# Properties predicted by machine learning for real and hypothetical materials (not calculations)

MgS/InAs on In0.2Ga0.8As(001) was studied in ML-HSE06 with spin–orbit coupling (remark: this method failed a lab check), where its band offset CBM(InAs) − CBM(MgS) equals -1.25 eV.

a-Bi0.32Ge0.32Sb0.36 was studied in ML-r2SCAN+rVV10 (remark: a learned potential made the glass), where its density equals 6.70 g/cm^3.

Within ML-r2SCAN0, Pb9Sr17VO27 [P3m1] is found to have an estimated band-gap energy of 2.89 eV.

Within ML-r2SCAN with HSE06's shift, amorphous Al66Y25Si9 oxide (remark: a learned potential made the glass; this method failed a lab check) is found to have an estimated optical band gap Eg from the Tauc plot of 5.92 eV.

Within ML-r2SCAN meta-GGA, AuCuAs4Se8 [C2] is found to have a high-frequency dielectric constant of 14.4.

YbBrF [Fmmm] was studied in ML-r2SCAN meta-GGA, where its low-frequency dielectric constant equals 9.5.

Fe4MnO8 [C2/m] was studied in ML-r2SCAN, with HSE06's ε∞, where its low-frequency dielectric constant equals 16.1.

Within ML-r2SCAN meta-GGA, the (111) surface of MgPdAu4 [C2/m] is found to have a WF of 4.62 eV.

Pd4Mg2Y3 [C2/m] was studied in ML-r2SCAN meta-GGA, where its modulus of rigidity (G) equals 24.2 GPa.

Ti9AsP3C4 [P3] was studied in ML-r2SCAN meta-GGA, where its ħω_p (r²SCAN) equals 2.36 eV.

Within ML-r2SCAN meta-GGA, the Lu2AlFe7GePt(010) surface [Pm] is found to have a γ_surf of 1.87 J m-2.

the FeMnMg2O4(01-2) surface [P-1] was studied in ML-r2SCAN+U+rVV10, where its γ_surf equals 1.15 J m-2.

Within ML-r2SCAN meta-GGA, HfZr3N4 [R-3m] is found to have a modulus of rigidity (G) of 162 GPa.

Within ML-r2SCAN meta-GGA, the FeLi3F6(0001) surface [R-3] is found to have a γ_surf of 0.42 J m-2.

Al4MnMgSe8 [P2_12_12_1] was studied in ML-r2SCAN meta-GGA (remark: without LO-TO splitting), where its highest optical phonon frequency at Γ equals 417 cm^-1.

Au3Ru2Ge3 [P-62m] was studied in ML-r2SCAN meta-GGA, where its modulus of rigidity (G) equals 44.4 GPa.

Na at an interstitial site in Si [Cmcm] was studied in an ML model of the study of a defect (r2SCAN, against HSE06's band edges) (remark: further charges may be stable), where its E_f(defect) at EF = (EV + EC)/2 for the most favorable chemical potentials equals 1.05 eV.

Sr5Ge3 on a CdZnTe2(110) substrate was studied in ML-r2SCAN meta-GGA, where its specific interfacial energy equals -1.16 J m-2.

Within ML-r2SCAN, quasi-harmonic to first order, NiBaO3 [Cmcm] is found to have a r2SCAN-calculated average linear thermal expansivity at room temperature of 10.3 ×10⁻⁶ K⁻¹.

Within ML-HSE06 with spin–orbit coupling, the InxGa1−xSb (x = 0.125)/GaAs1−xSbx (x = 0.9375) heterojunction, strained to CdS (001) (remark: this method failed a lab check) is found to have a band offset VBM(In0.125Ga0.875Sb) − VBM(GaAs0.0625Sb0.9375) of 0.10 eV.

CaY2AlO [P4/mmm] was studied in ML-r2SCAN meta-GGA, where its intrinsic resistivity at 300 K equals 29.1 μΩ·cm.

Nb3Ca/a-HfO2 was studied in ML-r2SCAN meta-GGA (remark: a learned potential made the glass), where its W_sep (unrelaxed) equals 2.72 J m-2.

Within ML-r2SCAN+rVV10 with HSE06 band edges, monolayer HfS2 on HfTe2 (remark: this method failed a lab check) is found to have an Ec − EF at the interface of 0.26 eV.

Within ML-r2SCAN meta-GGA, the Cu2In4CaSrGe12As2(11-20) surface [R3m] is found to have a WF of 4.25 eV.